Learned estimates of DFT results for real and hypothetical materials (not first-principles results):

## La7Al17Cu6Pd6 in Immm
ML-r²SCAN results
ΔH_f: -0.64 eV per atom

## amorphous Ta46As19S11Se24
ML-r2SCAN+rVV10 results
remark: a learned potential made the glass
formation energy per atom (E_form): -0.56 eV per atom

## crystalline HfV on amorphous HfO2
ML-r²SCAN results
remark: a learned potential made the glass; this method failed a lab check
effective workfunction Φ_eff: 3.57 eV

## Na4MgGe2Te6 in C2
ML-r2SCAN+rVV10 results
ΔH_f: -0.77 eV per atom

## amorphous tungsten-molybdenum (87 at.% W and 13 at.% Mo)
ML-r²SCAN results
remark: a learned potential made the glass
formation energy per atom (E_form): 0.41 eV per atom

## non-crystalline Si15.1Ta14.1P1.5O69.3
ML-r²SCAN results
remark: a learned potential made the glass
static dielectric constant ε_0: 8.5

## amorphous Nb0.8Si0.2O2.06P0.23/GaN stack
ML-r2SCAN with hybrid band edges results
remark: a learned potential made the glass; this method failed a lab check
ΔE_c (barrier for electrons): 1.08 eV

## Ta2GaC(0001) [P63/mmc]/Te2O5(001) [P21]
ML-r2SCAN+rVV10 with HSE06 band edges results
remark: this method failed a lab check
n-type barrier height: 0.74 eV

## Ba3P2O8(0001) [R-3m]/C(100) [Fd-3m]
ML-r2SCAN+rVV10 with HSE06 band edges results
valence band discontinuity ΔE_v (positive if higher in Ba3P2O8): 0.58 eV

## monoclinic YHf15FeB20 in Pm
ML-r2SCAN+D4 results
compression modulus: 208 GPa

## (121) tetragonal KBa5I4 surface in I4/m
ML-r²SCAN results
work function: 2.15 eV

## cubic Cs2WBr6 in Fm-3m
ML-r2SCAN+U+rVV10 and HSE06 results
high-frequency dielectric constant: 3.53

## Sc4TiS8 in R-3m, neutral Ti vacancy, Ti-rich
ML-r²SCAN results
defect formation enthalpy ΔH_f: 6.80 eV

## triclinic EuDy10Sc5Si16 in P-1
ML-r²SCAN results
modulus of rigidity (G): 64 GPa

## Hg0.3125Cd0.6875Te/ZnS0.25Se0.75 on ZnTe(001)
ML-HSE06 + spin-orbit coupling results
remark: this method failed a lab check
conduction band discontinuity ΔE_c (positive if higher in ZnS0.25Se0.75): 0.20 eV

## MoO2(100) [P42/mnm]/PbF2(111) [Fm-3m] stack
ML-r2SCAN+rVV10 results
remark: this method failed a lab check
separation work: 0.77 J m⁻²

## tetragonal Rh2CoSn in I4/mmm
ML-GGA-PBEsol results
bulk resistivity at room temperature: 9.4 μΩ-cm

## triclinic AgO2Ti2H4S in P-1
ML-r2SCAN+rVV10 results
m_h*: 3.3 m₀

## MgHgSn2As4 in I-4, Li on Mg's site, in the growth that favours it most
ML-r2SCAN+rVV10 with HSE06 band edges results
remark: further charges may be stable
formation energy ΔE_f with the Fermi level at the center of the bandgap: 0.62 eV

## non-crystalline Si32.9La4.5O42.6N20
ML-r²SCAN results
remark: a learned potential made the glass
formation energy per atom (ΔE_f): -2.33 eV per atom

## LaNi4Ga6 in P-6m2
ML-r²SCAN results
ΔH_f: -0.47 eV per atom

## junction between AlP and In0.125Ga0.875As0.75P0.25 on a (001) AlAs0.5625P0.4375 substrate
ML-HSE06 + spin-orbit coupling results
remark: this method failed a lab check
valence band discontinuity ΔE_v (positive if higher in AlP): -0.99 eV

## In2O3(100) [Ia-3]/Al2O3(0001) [R-3c]
ML-r2SCAN+rVV10 with HSE06 band edges results
valence band discontinuity ΔE_v (positive if higher in In2O3): 0.22 eV

## PrRhO3 in Pnma, (010) surface
an ML model of the study of adsorption in HSE06 (starting from r2SCAN's structures) results
S adsorption energy (HSE06): -0.89 eV

## amorphous SiO2/HfO2 with a mixed-oxide dipole layer (50% Al, 50% Zr)
ML-r²SCAN results
remark: a learned potential made the glass; this method failed a lab check; the HfO2 is largely crystalline
gate threshold voltage shift: 0.038 V

## orthorhombic CsBiUO6 in Imma
ML-r²SCAN results
effective mass of electrons: 1.34 m₀

## NaKAgBi in P21/m
ML-r2SCAN+rVV10 results
m_h*: 1.11 m₀

## (10-1) monoclinic RaIn4Se7 surface in C2/c
ML-r2SCAN+rVV10 results
surface energy: 0.46 J m⁻²

## orthorhombic Cd4BiS2Br in Aem2
ML-r2SCAN+rVV10 results
predicted energy band gap: 0.38 eV

## cubic Rb3V6N11 in P4132, at 300 K
ML-r²SCAN results
κ_lat without phonon-isotope scattering: 2.39 W/(m·K)

## triclinic TaV3AgSe4 in P1
ML-r2SCAN+rVV10 results
compression modulus: 64 GPa

## ZrTe2 contact to BiOBr monolayer
ML-r2SCAN+rVV10 results
work of adhesion W_adh for rigid separation: 0.21 J m⁻²